We used a machine-learned model to estimate what the named method would give for every value below; these are not calculations or measurements. Some random noise has been added.

With surrogate HSE06, the association energy (energy released on pairing, with all species neutral) for a vacant As site directly beside Hf at a site normally held by Ga in In0.5Ga0.5As, with In and Ga in alternate (001) planes (the real alloy is mostly random) is about 0.56 eV.
For the binding energy (separated minus paired, all defects neutral) of β-Ga2O3 with an interstitial Cr atom sitting right next to a single Nb interstitial, surrogate HSE06 yields 0.9 eV.
As for the Ti monovacancy immediately neighbouring Ni on the Ti sublattice in anatase TiO2, the neutral-state binding energy with surrogate HSE06 comes out at -0.1 eV.
Surrogate HSE06 predicts the defect-pair binding energy for a complex of an extra Li atom between lattice sites and Li on the Ce sublattice at nearest-neighbour separation in CeO2 (Fm-3m) (remark: all defects neutral) to be 4.2 eV.
Applied to the nearest-neighbour pair of Ba on the La sublattice and interstitial Pd in hexagonal La2O3, surrogate HSE06 gives the neutral-pair binding energy as 4.0 eV.
For reference, the surrogate HSE06 neutral complex binding energy for a vacant Mo site as a nearest neighbour of Li at a site normally held by Te in monolayer MoTe2 is 1.81 eV.
Result for the 1NN complex of the Li-on-Si substitution with an extra C atom between lattice sites in 3C-SiC, surrogate HSE06 level, neutral-pair binding energy: about 3.6 eV.
Question: For a pair of adjacent defects in cuprite Cu2O comprising the Ni-on-Cu substitution and one P atom in place of a host O atom, what is the binding energy (drop in energy from two distant neutral defects to one neutral pair) in surrogate HSE06? Answer: about 1.0 eV.
For the vanadium-on-Zn substitution directly beside the Si-on-Zn substitution in ZnTe, surrogate HSE06 gives the binding energy (separated minus paired, all defects neutral) as about 0.99 eV.
For an interstitial Ni atom next to an interstitial Ru atom in bixbyite In2O3 (remark: all defects neutral), surrogate HSE06 gives the defect-pair binding energy as 0.0 eV.
